crystal; space group; case; functional; remark; result
LiMg7; I4/mmm; (1 1 4) surface plane; ML-r2SCAN; -; workfunction 3.78 eV
MoO3; Pbcn; (010) surface, from the bulk band edges; ML-HSE06; -; IP 9.27 eV
ScVO4; Cmcm; F on O's site; ML-HSE06; further charges may be stable; E(+/0) - E_VBM 3.05 eV
Cr2SiSe3O11; C2; at 300 K; ML-r2SCAN; -; isotope-pure lattice thermal conductivity (LTC) 4.4 W m-1 K-1
ZnRh2Se4; Fd-3m; point defect V_Zn, at the defect's most favorable μ limit; ML-r²SCAN with HSE06 band edges; further charges may be stable; formation energy for E_F in the middle of the band gap 0.80 eV
PrCoAsO; P4/nmm; -; ML-r2SCAN; -; unscreened plasma frequency 3.31 eV
a-SiO2/a-HfO2 (oxide layer: 75% Sc + 25% Sr); -; -; ML-r2SCAN; "a learned potential made the glass; this method failed a lab check; the HfO2 is largely crystalline"; shift in threshold voltage -0.453 V
magnesium silicon arsenide (MgSiAs2); I-42d; (1 1 0) surface plane, from the bulk band edges; ML-HSE06; -; IP 5.49 eV
Ge2ON2; Cmc21; point defect Ni_Ge; ML-HSE06; further charges may be stable; E(+/0) - E_VBM 0.49 eV
Be3Zn3P4; Ia-3; point defect P_i; ML-HSE06; further charges may be stable; E(0/-) - E_VBM 0.60 eV
NaCl-type LiI (100) deposited on orthorhombic BaZnOS (010); -; -; ML-r²SCAN+rVV10; this method failed a lab check; ideal work of separation (W_sep) 0.43 J/m^2
arsenic (As); R-3m; isolated Sr impurity; ML-r²SCAN+rVV10; -; heat of solution ΔH_sol from the pure element -0.75 eV
Mn2RhCo2; Cmmm; (201) surface; ML-r2SCAN; -; specific surface energy 2.20 J/m^2
cesium tetrachlorocobaltate(II) (Cs2CoCl4); Pnma; -; ML-r²SCAN+U and HSE06; -; low-frequency dielectric constant 6.21
MgPd2Ni8; Immm; -; ML-r2SCAN; -; ΔH_f 0.00 eV/atom
ordered ScP0.5As0.5; Cmmm; -; ML-r2SCAN; -; bulk elastic modulus 96 GPa
a-SiAlZnOx (Si:Al:Zn = 59:30:11); -; -; ML-r²SCAN with HSE06's shift; "a learned potential made the glass; this method failed a lab check"; predicted Tauc gap 5.53 eV
ScNb3C4; Cmmm; (1 1 0) surface plane; ML-RPBE; -; RPBE adsorption energy of CO -1.76 eV
ordered Mg0.8Hg0.2S; I4/m; (2 1 3) surface plane; ML-r²SCAN+rVV10; -; IP 5.43 eV
Mg2Ni4C; I41/amd; -; ML-r2SCAN; -; predicted band gap 0.00 eV
a-ZrHfBaOx (Zr:Hf:Ba = 48:35:17); -; -; ML-r²SCAN+rVV10; a learned potential made the glass; density ρ 6.67 g/cm³
ZnIn2SnH4; Pmn21; (010) surface; ML-r2SCAN; -; IP 4.78 eV
EuMgPb; Pnma; -; ML-r2SCAN; -; ΔH_f -0.60 eV/atom
ordered Cd0.5Zn0.5Sb; P212121; -; ML-r2SCAN; -; shear elastic modulus 26.0 GPa
NiRhSe4; P21/c; -; ML-r2SCAN; -; bulk elastic modulus 98 GPa
CaTi2SnO6; Pmm2; -; ML-r2SCAN; -; predicted band gap 1.70 eV
RuPt6Sn; R-3m; -; ML-r2SCAN; -; unscreened plasma frequency 3.75 eV
KNb(BO3)2; R-3; -; ML-r²SCANh; -; predicted band gap 4.44 eV
CsBaAs; F-43m; -; ML-HSEsol; -; predicted band gap 1.46 eV
Ba5Hf2S11; P-1; neutral Ba vacancy, Ba-rich; ML-r²SCAN+rVV10; -; defect formation energy 6.55 eV
Al19Zn21As38; Cmcm; -; ML-r2SCAN; -; shear elastic modulus 34.7 GPa
amorphous Al0.5Hf0.5O1.07N0.46/SiGe; -; -; ML-r²SCAN with hybrid band edges; "a learned potential made the glass; this method failed a lab check"; barrier height for electrons going from SiGe to Al0.5Hf0.5O1.07N0.46 1.59 eV